# Neural-network predictions for possibly hypothetical materials

| Formula | Symmetry | Functional | Result |
|---|---|---|---|
| NbCr2 | Fd-3m, #227 | ML-r²SCAN | average linear thermal expansion coefficient at 300 K 5.3 ppm/°C |
| YSc3Se2 | Immm, #71 | ML-r2SCAN, quasi-harmonic to first order | mean linear thermal expansion coefficient at 300 K from r2SCAN 12.2 ppm/°C |
| Rb8O3Cl2 | C2/m, #12 | ML-r2SCAN, quasi-harmonic to first order | mean linear thermal expansion coefficient at 300 K from r2SCAN 30.0 ppm/°C |
| BaRh2B2 | I4/mmm, #139 | ML-r²SCAN | average linear thermal expansion coefficient at 300 K 8.7 ppm/°C |
| Tl5Bi3O | I4/mcm, #140 | ML-r2SCAN, quasi-harmonic to first order | mean linear thermal expansion coefficient at 300 K from r2SCAN 25.0 ppm/°C |
| C14H20N2S2 | P-1 | ML-r2SCAN, quasi-harmonic to first order | mean linear thermal expansion coefficient at 300 K from r2SCAN 25.4 ppm/°C |
| MgGaO(BiO3) | Pnma, #62 | ML-r2SCAN, quasi-harmonic to first order | mean linear thermal expansion coefficient at 300 K from r2SCAN 10.0 ppm/°C |
| Hf3Ti4Si8N9 | Pm-3m, #221 | ML-r²SCAN | average linear thermal expansion coefficient at 300 K 7.4 ppm/°C |
| MnGeO3 | P21/c, #14 | ML-r2SCAN+U | average linear thermal expansion coefficient at 300 K 8.6 ppm/°C |
| Y3Zr2TaNi4N2 | P1, #1 | ML-r2SCAN, quasi-harmonic to first order | mean linear thermal expansion coefficient at 300 K from r2SCAN 8.3 ppm/°C |
| YTm5In3Pt3 | P42/mnm | ML-r2SCAN, quasi-harmonic to first order | mean linear thermal expansion coefficient at 300 K from r2SCAN 11.1 ppm/°C |
| NaCa3VGe3 | P212121, #19 | ML-r2SCAN, quasi-harmonic to first order | mean linear thermal expansion coefficient at 300 K from r2SCAN 16.5 ppm/°C |